Surrogate-model predictions

At the surrogate HSE06 hybrid DFT level, hydrogen in an interstitial position adjacent to potassium on the boron site in h-BN (remark: shallow levels aren't counted) shows a (0/1−) level relative to the valence band maximum of 1.59 eV. According to surrogate HSE06 hybrid DFT, hydrogen in an interstitial position adjacent to indium on the zirconium site in monoclinic ZrO₂ [P2₁/c] (remark: shallow levels aren't counted) has a (1+/0) level relative to the valence band maximum of 0.38 eV.